Sr2Ir2Ge (C2/c), (101) surface plane / ML-r2SCAN meta-GGA / surface energy 0.91 J/m^2
SmBr2Cl (Pmm2), (011) surface plane / ML-r2SCAN+rVV10 / surface energy 0.21 J/m^2
Nb3Ga (P42/n), (100) surface / ML-r2SCAN meta-GGA / surface energy 2.20 J/m^2
AlTiTeSe2Cl (P-3m1), (01-11) surface plane / ML-DFT (PBEsol) / surface energy 0.20 J/m^2
La3Co7Cu2 (R-3m), (11-20) surface plane / ML-r2SCAN meta-GGA / surface energy 1.29 J/m^2
SrMgBe4As4 (P-3m1), (0001) surface plane / ML-r2SCAN+rVV10 / surface energy 0.67 J/m^2
AuGeNbO5 (P21/c), (001) surface plane / ML-r2SCAN meta-GGA / surface energy 0.61 J/m^2
Te4S2O13 (Pm), (10-1) surface plane / ML-r2SCAN+rVV10 / surface energy 0.48 J/m^2